GaPdScZn (F-43m)
functional: ML-DFT (r2SCAN)
B: 118 GPa

Al3BS (Pm-3m)
functional: ML-DFT (r2SCAN)
B: 103 GPa

TcTe2Rh3O12 (Immm)
functional: ML-r2SCAN+U
B: 135 GPa

InMg6Zn5 (P2/m)
functional: ML-DFT (r2SCAN)
B: 53 GPa

Pt5SiBi (P4/mmm)
functional: ML-DFT (r2SCAN)
B: 194 GPa

plutonia (P4_2/mnm)
functional: ML-DFT (r2SCAN)
B: 169 GPa

AgMnAsSe3 (P4322)
functional: ML-DFT (r2SCAN)
B: 44 GPa

Ba3C4O12Sr (Pmmm)
functional: ML-DFT (r2SCAN)
B: 57 GPa

AuSnY6 (Pbca)
functional: ML-DFT (r2SCAN)
B: 54 GPa

Te5Tm2 (Cmcm)
functional: ML-DFT (r2SCAN)
B: 49 GPa

Ge5Ir3Sm2 (Ibam)
functional: ML-DFT (r2SCAN)
B: 152 GPa

Cr2FeNbS6 (P31m)
functional: ML-DFT (r2SCAN)
B: 66 GPa

AuCa3O6Pd (R-3c)
functional: ML-DFT (r2SCAN)
B: 116 GPa

AuInTh2 (P4/mmm)
functional: ML-DFT (r2SCAN)
B: 84 GPa

CuO3W (R-3)
functional: ML-r2SCAN+U
B: 92 GPa

Gd3O24Sc13 (P1)
functional: ML-DFT (r2SCAN)
B: 170 GPa

Ta5H3CuLa5O2 (C2/c)
functional: ML-r2SCAN+rVV10
B: 98 GPa

GaHfIr2 (Fm-3m)
functional: ML-DFT (r2SCAN)
B: 232 GPa

Au2CaGa6 (P4/mmm)
functional: ML-DFT (r2SCAN)
B: 71 GPa

MgNi2Zr (P4/mmm)
functional: ML-DFT (r2SCAN)
B: 109 GPa

CsNaZnO2 (C2/c)
functional: ML-DFT (r2SCAN)
B: 45 GPa

CuPdSn2Zn (P4/nmm)
functional: ML-DFT (r2SCAN)
B: 89 GPa

Al3Co4Y (P4/mmm)
functional: ML-DFT (r2SCAN)
B: 117 GPa

CrFeGa9La (P6/mmm)
functional: ML-DFT (r2SCAN)
B: 78 GPa